Estimates for ideal, clean interfaces

Calculations on R-3m PdCoO2(0001) on C2/m CuAl(10-1) with ML-predicted r2SCAN+rVV10 yield an ideal work of separation of 4.9 J/m².
Calculations on a film of LaS(100) on FeP₂(101) with ML-predicted r2SCAN+rVV10 (remark: this method failed a lab check: work of separation) yield an ideal work of separation of 2.5 J/m².
Calculations on Pnma BaCO3(100) on P-4m2 Si3Ge(210) [diamond structure (310)] with ML-predicted r2SCAN+rVV10 yield an ideal work of separation of 0.8 J/m².
Calculations on F-43m InSb(100) on P63/m LaBr3(11-20) with ML-predicted r2SCAN+rVV10 yield an ideal work of separation of 0.2 J/m².
Calculations on Im-3m Fe(111) on P-3m1 TiS2(0001) with ML-predicted r2SCAN+rVV10 (remark: this method failed a lab check: work of separation) yield an ideal work of separation of 1.9 J/m².
With ML-predicted r2SCAN+rVV10, we obtain for Pmmn Cu3Ge(001) on R-3 BiI3(01-12) (remark: this method failed a lab check: work of separation) an ideal work of separation of 0.8 J/m².
Calculations on P4/mbm Nb3B2(110) on Pm-3m TmIn3(110) with ML-predicted r2SCAN+rVV10 yield an ideal work of separation of 3.3 J/m².
With ML-predicted r2SCAN+rVV10, we obtain for a film of TaP(103) on hexagonal CdSe(101̄0) (remark: this method failed a lab check: work of separation) an ideal work of separation of 0.7 J/m².